Surrogate-model predictions

We ran ML-HSE on the complex formed by the C self-interstitial and substitutional Ca on the C site in 4H-SiC (remark: shallow levels aren't counted) and found that its acceptor level (-1/0) above E_v is 2.52 eV.

We ran surrogate HSE on the complex formed by H in an interstitial position and Co in an interstitial position in baddeleyite-type HfO2 (remark: shallow levels aren't counted) and found that its triple donor level (+2/+3) above E_v is 2.45 eV.